Approximate values: calculated results with some random noise added.

For F$_{O}$–Al$_{Ti}$ in anatase titanium dioxide, the binding energy E$_{b}$ (neutral defects, energy released on pairing) expected from approximate hybrid DFT (HSE06) is about 3.8 eV.
System: Li$_{i}$–Ti$_{Hf}$ in monoclinic hafnia (P2$_{1}$/c); functional: approximate hybrid DFT (HSE06); (+/0) donor level below the conduction band: about 2.23 eV.
In approximate r2SCAN with HSE06 band edges, the p-type Schottky barrier associated with V$_{2}$AlC on a 6H-SiC(0001) substrate (remark: this method failed its lab check) is about 2.60 eV.
Here the bulk-to-site segregation energy for the arsenic impurity occupying silicon site 1 in plane 5, surrounded by 4 Si, at an amorphous Ti$_{0.50}$Si$_{0.50}$ contact on silicon (sample 17) is given by approximate HSE06 + SOC as about -0.55 eV.
Checked the approximate hybrid DFT (HSE06) energy of the highest saddle point for an impurity jump for V$_{In}$-mediated Si$_{In}$ diffusion in bixbyite indium(III) oxide (Ia$\bar{3}$, doubly negative) and got about 1.89 eV.
Modelling the Ti$_{0.6}$Ca$_{0.4}$O$_{1.16}$N$_{0.29}$/GaN interface (remark: a learned potential made the glass) with approximate r2SCAN with hybrid band edges, one finds that the VBO (barrier for holes from GaN into Ti$_{0.6}$Ca$_{0.4}$O$_{1.16}$N$_{0.29}$) is -0.43 eV.
Q: What is the approximate DFT (r2SCAN) binding energy E$_{b}$ (Se$_{Si}^{+}$ + Zn$_{Si}^{-}$ ⇌ (Se$_{Si}$-Zn$_{Si}$)$^{0}$, energy released on pairing) for Zn$_{Si}$–Se$_{Si}$ in silicon-I? A: 2.2 eV.
With exchange and correlation described by approximate DFT (r2SCAN), the lowest energy found relative to the nearest-neighbour configuration for defects 4.52 Å apart in charge state 0 for In$_{Si}$–As$_{Si}$ in silicon-I is 0.45 eV.
The approximate DFT (r2SCAN) number for the segregation energy from bulk In$_{0.25}$Ga$_{0.75}$N of Cl as an interstitial at the interface of In0.25Ga0.75N on GaN(0001) (2.85×10¹⁴ per cm²) is about -0.26 eV.
We report the approximate HSE06 + SOC conduction band lineup (Al$_{0.5625}$Ga$_{0.4375}$P measured from Al$_{0.875}$Ga$_{0.125}$P) for the interface of AlGaP (Al content 87.5%) with AlGaP (Al content 56.25%) grown on AlP(001) as about 0.46 eV.
At the approximate hybrid DFT (HSE06) level, the metastable (0/-) acceptor level below the conduction band for a vacancy of Al next to interstitial H in rhombohedral LaAlO3 (R-3c) (remark: the host may rearrange around v_Al–H_i(0)) is about 4.2 eV.
As for a MgMoN$_{2}$(10$\bar{1}$2)/orthorhombic SrZrO$_{3}$(010) stack, the conduction band lineup (MgMoN$_{2}$ measured from SrZrO$_{3}$) with approximate r2SCAN+rVV10 with HSE06 band edges comes out at -0.78 eV.
Approximate hybrid DFT (HSE06) puts the migration barrier in the (0 0 1) plane for V$_{Zn}$-mediated Ni$_{Zn}$ diffusion in wurtzite zinc oxide (P6$_{3}$mc, doubly negative, unpaired electrons: 2) at about 0.94 eV.
Property: energy of the highest saddle point for an impurity jump; system: V$_{Si}$-mediated Te$_{Si}$ diffusion in 3C-silicon carbide (F$\bar{4}$3m, net charge 0) (remark: r2SCAN's barrier changed by +0.47 eV from the smaller supercell to the larger, so it may not be converged in the cell's size; The program warned of excitonic_instability at the lowest form or on the highest hop, so an electronic state may not be the lowest; At the highest saddle the closed shell isn't the lowest electronic state); approximate DFT (r2SCAN) value: 4.1 eV.
The energy of the highest saddle point for an impurity jump for V$_{Ag}$-mediated Ni$_{Ag}$ diffusion in fcc silver (Fm$\bar{3}$m), according to approximate DFT (r2SCAN), is about 0.8 eV.
For V$_{Ni}$-mediated Re$_{Ni}$ diffusion in fcc nickel (Fm$\bar{3}$m), the diffusion activation energy Q at the approximate DFT (r2SCAN) level of theory is 3.54 eV.
